Surrogate-model predictions

crystalline InGaZnO4, with Ga and Zn ordered in rows, first-neighbour pair formed by a single F atom replacing O and Cd at a site normally held by In by estimated HSE06 (remark: shallow levels aren't counted) => (+1/0) level measured from the valence band maximum 0.23 eV
monoclinic ZrO2 (P21/c), 1NN complex of the Zr monovacancy with the S-on-O substitution by surrogate HSE06 (remark: shallow levels aren't counted) => +2/-2 ionization level above the VBM 2.53 eV
Si2N2O (Cmc21), nearest-neighbour configuration of interstitial Co and a single Ta atom replacing Si by estimated HSE06 (remark: shallow levels aren't counted) => +2/+1 level, VBM-referenced 3.08 eV
Hf0.5Zr0.5O2 in hafnia's polar orthorhombic form, with Hf and Zr in alternate (001) planes, Sr on Hf's site next to Ti on Zr's site by ML-predicted HSE06 (remark: shallow levels aren't counted) => -3/-4 level relative to the VBM 5.49 eV
zinc-blende ZnSe, complex of a single Hf atom replacing Zn and one Cu atom in an interstitial position at nearest-neighbour separation by estimated HSE06 (remark: shallow levels aren't counted) => (+1/0) level measured from the valence band maximum 2.35 eV
anatase TiO2 (I41/amd), nearest-neighbour configuration of K at an interstitial site and the Cu_i defect by estimated HSE06 (remark: shallow levels aren't counted) => +4/+3 ionization level above the VBM 0.51 eV
fluorite CaF2, nearest-neighbor pair of In substituting for Ca and Ga at a F site by ML-estimated HSE06 (remark: shallow levels aren't counted) => transition level above valence band (+1/0) 4.76 eV
4H-SiC, Ti substituting for C directly beside one As atom in place of a host Si atom by ML-estimated HSE06 (remark: shallow levels aren't counted) => transition level above valence band (+1/0) 2.47 eV
monoclinic HfO2 (P21/c), Ca at a Hf site paired with substitutional Cu on the Hf sublattice by surrogate HSE06 (remark: shallow levels aren't counted) => position of the -3/-4 level above the VBM 2.62 eV
zinc-blende CdTe, Se atom occupying a Te site next to a vacancy on the Cd site by ML-HSE06 (remark: shallow levels aren't counted) => transition level above valence band (0/-2) 0.6 eV
α-quartz SiO2 (P3221), Sc substituting for Si in the first coordination shell of the Sn_Si substitutional defect by estimated HSE06 (remark: shallow levels aren't counted) => location of ε(-1/-2) above the valence band edge 7.18 eV
litharge-type SnO, Cd_Sn-Cu_i complex by surrogate HSE06 (remark: shallow levels aren't counted) => transition level above valence band (+1/-1) 0.16 eV
alpha-Al2O3 (R-3c), Cu atom occupying an Al site paired with substitutional La on the Al sublattice by estimated HSE06 (remark: shallow levels aren't counted) => transition level above valence band (0/-1) 1.85 eV
α-quartz GeO2 (P3121), S on O's site next to interstitial C by ML-predicted HSE06 (remark: shallow levels aren't counted) => energy of the +2/+1 transition above the valence band top 3.1 eV
bulk hexagonal BN, Be on B's site next to W on B's site by ML-estimated HSE06 (remark: shallow levels aren't counted) => location of ε(+1/0) above the valence band edge 2.51 eV
silicon, nearest-neighbor pair of an extra, interstitial nickel atom and oxygen replacing a silicon atom by ML-predicted HSE06 (remark: shallow levels aren't counted) => transition level above valence band (+1/0) 0.33 eV
β-Ga2O3, Mn on Ga's site next to P on O's site by ML-predicted HSE06 (remark: shallow levels aren't counted) => transition level for +5/+4 relative to the VBM 0.89 eV
MgO (Fm-3m), Ca on Mg's site next to La on Mg's site by ML-predicted HSE06 (remark: shallow levels aren't counted) => transition level above valence band (+1/0) 6.45 eV
tetragonal rutile SnO2, nearest-neighbour configuration of Mg occupying one Sn site and the Mg-on-Sn substitution by surrogate HSE06 (remark: shallow levels aren't counted) => thermodynamic charge transition level (-3/-4) from the valence band 2.66 eV
HfSiO4 (I41/amd), 1NN complex of As at a site normally held by O with the Y-on-Hf substitution by surrogate HSE06 (remark: shallow levels aren't counted) => transition level above valence band (0/-1) 3.04 eV
wurtzite AlN, N on Al's site next to interstitial K by ML-estimated HSE06 (remark: shallow levels aren't counted) => (+1/0) level measured from the valence band maximum 2.35 eV
cubic Y2O3 (Ia-3), Fe on Y's site next to Sn on Y's site by ML-HSE06 (remark: shallow levels aren't counted) => +3/+2 level relative to the VBM 0.28 eV
2H-WS2, Fe-on-W substitution adjacent to a single Be atom replacing W by estimated HSE06 (remark: shallow levels aren't counted) => energy of the -1/-2 transition above the valence band top 0.78 eV
wurtzite ZnO, Ag on Zn's site next to Se on O's site by ML-estimated HSE06 (remark: shallow levels aren't counted) => transition level above valence band (0/-1) 1.47 eV
cubic InP (F-43m), nearest-neighbour configuration of a single W atom replacing In and the Ga_P substitutional defect by surrogate HSE06 (remark: shallow levels aren't counted) => +2/+1 level relative to the VBM 0.19 eV
zinc-blende GaAs (F-43m), O occupying one As site with the Mn-on-Ga substitution as its nearest neighbour by surrogate HSE06 (remark: shallow levels aren't counted) => -1/-2 ionization level above the VBM 1.28 eV
β-Si3N4 (P63/m), Mg atom occupying a Si site paired with Sr substituting for Si by ML-HSE06 (remark: shallow levels aren't counted) => -1/-2 level relative to the VBM 1.76 eV
wurtzite GaN (P63mc), Si replacing a Ga atom beside Ag on the Ga site by estimated HSE06 (remark: shallow levels aren't counted) => transition level above valence band (0/-1) 1.25 eV
fluorite CeO2, La_Ce substitution next to substitutional Nb on the Ce sublattice by ML-estimated HSE06 (remark: shallow levels aren't counted) => energy of the +2/+1 transition above the valence band top 0.44 eV
cubic diamond (C), K_i-Ni_i pair by surrogate HSE06 (remark: shallow levels aren't counted) => +2/+1 thermodynamic level (from VBM) 1.03 eV
2H-WSe2, Mg on W's site next to Ta on W's site by ML-HSE06 (remark: shallow levels aren't counted) => ε(-2/-3) − E_V 1.26 eV
rhombohedral LaAlO3, Be substituting for La and the Re-on-Al substitution on neighbouring sites by ML-HSE06 (remark: shallow levels aren't counted) => thermodynamic charge transition level (+2/+1) from the valence band 2.42 eV